crystal & space group & theory & ε$_{2}$^inter(2 eV) \\
\hline
Rh$_{6}$BP & R-3 & ML-DFT-r2SCAN & 23.9 \\
TiPd$_{4}$P$_{2}$ & P4$_{2}$/mnm & ML-DFT-r2SCAN & 17.5 \\
Nb$_{5}$Se & C2/m & ML-DFT-r2SCAN & 27.6 \\
Sc2AuGe & P21/m & ML-DFT-r2SCAN & 17.9 \\
Cu$_{2}$RuAl$_{3}$ & P4/mmm & ML-DFT-r2SCAN & 17.0 \\
Sr$_{3}$Pd$_{2}$Sn$_{3}$ & Cmcm & ML-DFT-r2SCAN & 13.0 \\
Ca2CeGe4 & Immm & ML-DFT-r2SCAN & 11.3 \\
Ti3InB2 & P63/mmc & ML-DFT-r2SCAN & 19.0 \\
Ni$_{2}$Pt$_{9}$Zn & P4/mmm & ML-DFT-r2SCAN & 23.9 \\
Sc5Pd6Cu & Immm & ML-DFT-r2SCAN & 7.0 \\
Sc$_{6}$SbTe$_{2}$ & Pnma & ML-DFT-r2SCAN & 12.9 \\
Eu$_{3}$Mg$_{3}$V$_{3}$Pd$_{7}$ & P2 & ML-DFT-r2SCAN & 17.6 \\
Sr$_{4}$Ca$_{3}$Rh$_{2}$ & C2/m & ML-DFT-r2SCAN & 9.2 \\
Ca$_{3}$In$_{2}$Zn$_{4}$ & C2/m & ML-DFT-r2SCAN & 16.5 \\
Ca3Pd4In7 & C2/m & ML-DFT-r2SCAN & 14.8 \\
Y$_{2}$RuRhZn & Imm2 & ML-DFT-r2SCAN & 17.5 \\
MnCo$_{2}$Pt$_{2}$ & R-3m & ML-DFT-r2SCAN & 22.5 \\
LaRh6Bi4 & P-6m2 & ML-DFT-r2SCAN & 22.3 \\
Ca$_{4}$ZrF$_{3}$N$_{8}$ & R-3m & ML-DFT-r2SCAN & 0.76 \\
Y6Ta2ZnIr2Ru3 & P-1 & ML-DFT-r2SCAN & 20.6 \\
Sc$_{6}$Zn$_{5}$Al & Cmmm & ML-DFT-r2SCAN & 19.7 \\
Y$_{2}$SiPtAu$_{2}$Mg$_{3}$ & C2/m & ML-DFT-r2SCAN & 16.4 \\
Zr$_{4}$Cd$_{3}$Cu$_{16}$Hg & F-43m & ML-DFT-r2SCAN & 23.1 \\
La4Ag3Au & Pm & ML-DFT-r2SCAN & 12.5 \\
Hf$_{10}$Ta$_{3}$Co$_{4}$Si$_{6}$Ir$_{6}$ & P-3m1 & ML-DFT-r2SCAN & 21.4 \\
SrPd6Ge4 & P-6m2 & ML-DFT-r2SCAN & 15.2 \\
NbPd$_{2}$Pt & P4/mmm & ML-DFT-r2SCAN & 33.5 \\
VNb$_{5}$O$_{8}$ & P4/m & ML-DFT-r2SCAN & 13.1 \\
Mo$_{4}$ZnSiC$_{2}$ & P-6m2 & ML-DFT-r2SCAN & 19.1 \\
ZrTiZn$_{5}$ & P1 & ML-DFT-r2SCAN & 17.9 \\
Ba2Zn4BiSb3 & P-4m2 & ML-r2SCAN+rVV10 & 17.8 \\
ZnTi$_{2}$Nb & P4/mmm & ML-DFT-r2SCAN & 23.1 \\